{"compound": "Cs3Ag3As2", "space_group": "R-3m", "method": "ML-r2SCAN+SOC", "valence spin splitting [meV]": 0.00}
{"compound": "C5H16ClS5P", "space_group": "P-1, No. 2", "method": "ML-r2SCAN+SOC", "valence spin splitting [meV]": 0.00}
{"compound": "TbAlAg2Mo4O16", "space_group": "P4/nmm, No. 129", "method": "ML-r2SCAN+SOC", "valence spin splitting [meV]": 0.00}
{"compound": "BaIn(BO3)F2", "space_group": "P-1", "method": "ML-r2SCAN+SOC", "valence spin splitting [meV]": 0.01}
{"compound": "C30H30CoN4O10", "space_group": "P-1", "method": "ML-r2SCAN+SOC", "valence spin splitting [meV]": 0.00}
{"compound": "Ba3SrZn8Mo4N16", "space_group": "P-1, No. 2", "method": "ML-r2SCAN+SOC", "valence spin splitting [meV]": 0.00}
{"compound": "MgZnTe2", "space_group": "Cm, No. 8", "method": "ML-r2SCAN+SOC", "valence spin splitting [meV]": 0.04}
{"compound": "K2TlGaTe4", "space_group": "I-42m, No. 121", "method": "ML-r2SCAN+SOC", "valence spin splitting [meV]": 0.37}
{"compound": "KHSeO4", "space_group": "P1, No. 1", "method": "ML-r2SCAN+SOC", "valence spin splitting [meV]": 0.54}
{"compound": "CuMn3O8", "space_group": "P21/c, No. 14", "method": "ML-r2SCAN+SOC", "valence spin splitting [meV]": 0.00}
{"compound": "SnMg7Te8", "space_group": "R3m", "method": "ML-r2SCAN+SOC", "valence spin splitting [meV]": 2.37}
{"compound": "Cu(IO3)2", "space_group": "Cc, No. 9", "method": "ML-r2SCAN+SOC", "valence spin splitting [meV]": 11.55}
{"compound": "Rb3TeO3F3", "space_group": "R3, No. 146", "method": "ML-r2SCAN+SOC", "valence spin splitting [meV]": 0.49}
{"compound": "MgSnPS4", "space_group": "Cc, No. 9", "method": "ML-r2SCAN+SOC", "valence spin splitting [meV]": 2.31}
{"compound": "BaSrHfGeO6", "space_group": "F-43m, No. 216", "method": "ML-r2SCAN+SOC", "valence spin splitting [meV]": 0.01}
{"compound": "RaFe2F8", "space_group": "C2, No. 5", "method": "ML-r2SCAN+SOC", "valence spin splitting [meV]": 1.11}